Predictions of a model fitted to DFT for known or invented materials.

According to ML-r²SCAN+rVV10 with HSE06 band edges, the LaSe (100)/BaSnO<sub>3</sub> (110) interface, coincidence cell 2 (remark: this method failed a lab check) has an n-type barrier height of -0.71 eV.

At the ML-r²SCAN+rVV10 with HSE06 band edges level, the WN (0001)/ZnSe (100) interface (remark: this method failed a lab check) shows an n-type barrier height of 1.27 eV.

According to ML-r²SCAN+rVV10 with HSE06 band edges, the VB (010)/BiOF (001) interface (remark: this method failed a lab check) has an n-type barrier height of 0.54 eV.

According to ML-r²SCAN+rVV10 with HSE06 band edges, the Ru (0001)/BAs (110) interface (remark: this method failed a lab check) has an n-type barrier height of 1.21 eV.

According to ML-r²SCAN+rVV10 with HSE06 band edges, P63/mmc Lu(10-11) on Fm-3m CaO(100) (remark: this method failed a lab check) has an n-type barrier height of 0.65 eV.

According to ML-r²SCAN+rVV10 with HSE06 band edges, the Pd (110)/CuGaTe<sub>2</sub> (110) interface (remark: this method failed a lab check) has an n-type barrier height of 0.77 eV.

At the ML-r²SCAN+rVV10 with HSE06 band edges level, the NbP (103)/cubic ZnS (110) interface (remark: this method failed a lab check) shows an n-type barrier height of 1.58 eV.

At the ML-r²SCAN+rVV10 with HSE06 band edges level, the NdS (100)/Mg<sub>2</sub>V<sub>2</sub>O<sub>7</sub> (001) interface (remark: this method failed a lab check; 4f levels left out) shows an n-type barrier height of 0.42 eV.

At the ML-r²SCAN+rVV10 with HSE06 band edges level, the NbPd<sub>3</sub> (101)/Sr<sub>2</sub>Si (001) interface (remark: this method failed a lab check) shows an n-type barrier height of 0.40 eV.

According to ML-r²SCAN+rVV10 with HSE06 band edges, the Bi<sub>4</sub>Se<sub>3</sub> (0001)/Hf<sub>2</sub>N<sub>2</sub>S (01-11) interface (remark: this method failed a lab check) has an n-type barrier height of 0.75 eV.

At the ML-r²SCAN+rVV10 with HSE06 band edges level, the NdS (100)/BeTe (110) interface (remark: this method failed a lab check; 4f levels left out) shows an n-type barrier height of 0.97 eV.

According to ML-r²SCAN+rVV10 with HSE06 band edges, the Ti<sub>6</sub>O (0001)/BaNb<sub>2</sub>O<sub>6</sub> (001) interface (remark: this method failed a lab check) has an n-type barrier height of 0.40 eV.